# Machine-learning estimates for known or invented materials

Task: estimate the ML-DFT (r2SCAN) result for Hf6PdSb2 (space group P-62m).
Answer: ρ(300 K) 45.1 micro-ohm cm

Task: estimate the ML-DFT (PBEsol) result for Al4Mo14O23 (space group Cmmm).
Answer: ρ(300 K) 85 micro-ohm cm

Q: What does ML-DFT (PBEsol) give for LaGa2P3 (space group Ccce)?
A: The ρ(300 K) is 65 micro-ohm cm.

Q: What does ML-DFT (PBEsol) give for Fe1 Ge2 Rh4 (space group R-3m, #166)?
A: The ρ(300 K) is 10.4 micro-ohm cm.

Q: What does ML-DFT (r2SCAN) give for Ag8 Be1 Mg3 (space group Amm2, #38)?
A: The ρ(300 K) is 6.5 micro-ohm cm.

Task: estimate the ML-DFT (r2SCAN) result for BeZn4 (space group I4/m).
Answer: ρ(300 K) 5.6 micro-ohm cm

Q: What does ML-DFT (r2SCAN) give for As1 Cu1 Ni1 (space group P-62m, #189)?
A: The ρ(300 K) is 25.6 micro-ohm cm.

Q: What does ML-DFT (r2SCAN) give for Hf6CoSi2 (space group P-62m)?
A: The ρ(300 K) is 69 micro-ohm cm.

Task: estimate the ML-DFT (r2SCAN) result for Ca3 Co4 Mg1 N8 (space group P4/nmm, #129).
Answer: ρ(300 K) 56 micro-ohm cm

Q: What does ML-DFT (r2SCAN) give for Cu2 La2 Sn3 (space group Cmcm, #63)?
A: The ρ(300 K) is 62 micro-ohm cm.

Q: What does ML-DFT (r2SCAN) give for As3 Nb1 Ni2 (space group C2/m, #12)?
A: The ρ(300 K) is 48 micro-ohm cm.

Q: What does ML-DFT (r2SCAN) give for Ti3AlN (space group Cmcm)?
A: The ρ(300 K) is 27.2 micro-ohm cm.

Task: estimate the ML-DFT (r2SCAN) result for Sr2RuSi (space group C2/c).
Answer: ρ(300 K) 50 micro-ohm cm

Task: estimate the ML-DFT (r2SCAN) result for Cu1 Ir1 Ni2 (space group Cmmm, #65).
Answer: ρ(300 K) 7.2 micro-ohm cm

Q: What does ML-DFT (PBEsol) give for Fe2 Ge1 Rh1 (space group F-43m, #216)?
A: The ρ(300 K) is 17.7 micro-ohm cm.

Task: estimate the ML-DFT (PBEsol) result for Si4 Y5 (space group P2_1/c, #14).
Answer: ρ(300 K) 165 micro-ohm cm

Task: estimate the ML-DFT (r2SCAN) result for Ac1 Ru3 V2 (space group P-3m1, #164).
Answer: ρ(300 K) 92 micro-ohm cm

Task: estimate the ML-DFT (r2SCAN) result for Ca18 N5 Na12 P4 (space group Cmcm, #63).
Answer: ρ(300 K) 13.5 micro-ohm cm

Task: estimate the ML-DFT (r2SCAN) result for Mn1 S8 Ti4 (space group P-3m1, #164).
Answer: ρ(300 K) 107 micro-ohm cm

Q: What does ML-DFT (r2SCAN) give for B2 Ga5 Rh6 (space group R3m, #160)?
A: The ρ(300 K) is 30.5 micro-ohm cm.

Task: estimate the ML-DFT (r2SCAN) result for Au1 Ga1 Sr3 (space group C2/m, #12).
Answer: ρ(300 K) 90 micro-ohm cm

Task: estimate the ML-DFT (r2SCAN) result for Cd3 Th1 (space group P6_3/mmc, #194).
Answer: ρ(300 K) 38.5 micro-ohm cm

Task: estimate the ML-DFT (r2SCAN) result for Ge1 Sb1 Ta6 (space group Pm-3, #200).
Answer: ρ(300 K) 100 micro-ohm cm

Task: estimate the ML-DFT (r2SCAN) result for Ni3Sn2As8 (space group R3m).
Answer: ρ(300 K) 47 micro-ohm cm